formula  symmetry  method  result
VNi2Sr2  C2/m  ML-r2SCAN  intraband plasma frequency 2.08 eV
La-Ca-Pd-In compound LaCaPd₂In  I4̄m2  ML-r2SCAN  intraband plasma frequency 3.92 eV
Gd-Hf-Fe-Ni compound Gd₂Hf₆Fe₁₉Ni₄  P3̄m1  ML-r2SCAN  intraband plasma frequency 2.36 eV
nickel copper silicide Ni₃CuSi₄  P2₁/m  ML-r2SCAN, from the Fermi surface  mean intraband plasma frequency 5.19 eV
Sc-La-Ag compound ScLa₂Ag₃  P4/mmm  ML-r2SCAN  intraband plasma frequency 4.41 eV
PuIF₄  C2/c  ML-r2SCAN+U+rVV10  intraband plasma frequency 1.38 eV
V-Ti compound V₃Ti₂  C2/m  ML-r2SCAN  intraband plasma frequency 2.81 eV
Pd-Cu-Bi compound Pd₂Cu₂Bi  C2/c  ML-r2SCAN  intraband plasma frequency 4.81 eV
In14Fe3NiRh  P63/m  ML-r2SCAN  intraband plasma frequency 2.34 eV
ScTiCo4Al2  P4/mmm  ML-r2SCAN  intraband plasma frequency 3.45 eV
ordered Ca₃In₀.₅Ga₀.₅  I4/mmm  ML-r2SCAN  intraband plasma frequency 3.85 eV
Co-Rh compound Co₅Rh₃  Cmmm  ML-r2SCAN  intraband plasma frequency 5.89 eV
YCeMn₂Ge₂C  Cm  ML-r2SCAN  intraband plasma frequency 1.29 eV
Tb-Ga-Mg compound TbGaMg₆  Cmmm  ML-r2SCAN  intraband plasma frequency 4.51 eV
titanium aluminum germanide Ti₆Al₂Ge  P6̄2m  ML-r2SCAN  intraband plasma frequency 2.41 eV
Mo-Pd-Au compound MoPd₅Au₂  Pbam  ML-r2SCAN  intraband plasma frequency 3.22 eV